# Approximate values from a learned model for possibly hypothetical materials (not simulated directly)

Formula; Theory; Remark; Result
film of OsO2 on AlSb(001); ML-r²SCAN with HSE06 band edges; this method failed a lab check; electron barrier 1.20 eV
Co(0001) on ThO2(110) (fluorite structure); ML-r²SCAN+rVV10; this method failed a lab check; work of separation 1.20 J/m²